Estimates from a network trained on simulations for known or invented materials:

## In(101) on TaB(111) (CrB structure)
ML-r2SCAN+rVV10 results
remark: this method failed a lab check
reversible work per unit area to separate the interface into two free surfaces: 2.2 J m-2

## Cu(001) on Ti-ended CaTiO3(010) (orthorhombic perovskite structure)
ML-r2SCAN+rVV10 results
remark: this method failed a lab check
reversible work per unit area to separate the interface into two free surfaces: 1.2 J m-2

## Ir(111) on MoN(10−10) (δ-MoN structure)
ML-r2SCAN+rVV10 results
remark: this method failed a lab check
reversible work per unit area to separate the interface into two free surfaces: 3.3 J m-2

## Sr(001) on Ta2C(01−12) (anti-CdI2 structure)
ML-r2SCAN+rVV10 results
remark: this method failed a lab check
reversible work per unit area to separate the interface into two free surfaces: 1.8 J m-2

## Zn(0001) on YVO4(110) (zircon structure)
ML-r2SCAN+rVV10 results
remark: this method failed a lab check
reversible work per unit area to separate the interface into two free surfaces: 0.4 J m-2

## Re(0001) on KBr(001) (rock salt structure)
ML-r2SCAN+rVV10 results
remark: this method failed a lab check
reversible work per unit area to separate the interface into two free surfaces: 0.5 J m-2

## Pd(111) on O-ended PtCoO2(0001) (delafossite structure)
ML-r2SCAN+rVV10 results
remark: this method failed a lab check
reversible work per unit area to separate the interface into two free surfaces: 2.8 J m-2

## Re(0001) on CaO(001) (rock salt structure)
ML-r2SCAN+rVV10 results
remark: this method failed a lab check
reversible work per unit area to separate the interface into two free surfaces: 1.0 J m-2

## Al(001) on Si2N2O(010) (sinoite structure)
ML-r2SCAN+rVV10 results
remark: this method failed a lab check
reversible work per unit area to separate the interface into two free surfaces: 1.9 J m-2

## Ba(110) on NaCl(001) (rock salt structure)
ML-r2SCAN+rVV10 results
remark: this method failed a lab check
reversible work per unit area to separate the interface into two free surfaces: 0.2 J m-2

## NiAl(110) on Nb2O5(111) (B-type pentoxide structure)
ML-r2SCAN+rVV10 results
remark: this method failed a lab check
reversible work per unit area to separate the interface into two free surfaces: 1.0 J m-2

## Ni(001) on WSi2(101) (molybdenum disilicide structure)
ML-r2SCAN+rVV10 results
remark: this method failed a lab check
reversible work per unit area to separate the interface into two free surfaces: 4.5 J m-2

## NiAl(110) on Pt2Si(112) (ThH2 structure)
ML-r2SCAN+rVV10 results
remark: this method failed a lab check
reversible work per unit area to separate the interface into two free surfaces: 3.2 J m-2

## Ca(001) on NaF(110) (rock salt structure)
ML-r2SCAN+rVV10 results
remark: this method failed a lab check
reversible work per unit area to separate the interface into two free surfaces: 0.7 J m-2

## Pb(001) on In2O3(0001) (corundum structure)
ML-r2SCAN+rVV10 results
remark: this method failed a lab check
reversible work per unit area to separate the interface into two free surfaces: 1.0 J m-2

## Ag(001) on Sn-ended Ti2SnC(0001) (211 MAX structure)
ML-r2SCAN+rVV10 results
remark: this method failed a lab check
reversible work per unit area to separate the interface into two free surfaces: 1.9 J m-2

## Sc(0001) on Ti-ended Ti2GaC(0001) (211 MAX structure)
ML-r2SCAN+rVV10 results
remark: this method failed a lab check
reversible work per unit area to separate the interface into two free surfaces: 3.5 J m-2

## NiAl(110) on TiO2(100) (rutile structure)
ML-r2SCAN+rVV10 results
remark: this method failed a lab check
reversible work per unit area to separate the interface into two free surfaces: 0.8 J m-2

## Pb(001) on TeO2(101) (paratellurite structure)
ML-r2SCAN+rVV10 results
remark: this method failed a lab check
reversible work per unit area to separate the interface into two free surfaces: 0.3 J m-2

## Pd(001) on NbC(110) (rock salt structure)
ML-r2SCAN+rVV10 results
remark: this method failed a lab check
reversible work per unit area to separate the interface into two free surfaces: 4.3 J m-2

## Sc(0001) on Mo-ended MoC(0001) (tungsten carbide structure)
ML-r2SCAN+rVV10 results
remark: this method failed a lab check
reversible work per unit area to separate the interface into two free surfaces: 3.8 J m-2

## Cu3Au(111) on HfO2(100) (polar orthorhombic hafnia structure)
ML-r2SCAN+rVV10 results
remark: this method failed a lab check
reversible work per unit area to separate the interface into two free surfaces: 0.9 J m-2

## Sb(0001) on MgCO3(10−14) (calcite structure)
ML-r2SCAN+rVV10 results
remark: this method failed a lab check
reversible work per unit area to separate the interface into two free surfaces: 0.2 J m-2

## Cr(110) on Ga2O3(01−12) (corundum structure)
ML-r2SCAN+rVV10 results
remark: this method failed a lab check
reversible work per unit area to separate the interface into two free surfaces: 2.5 J m-2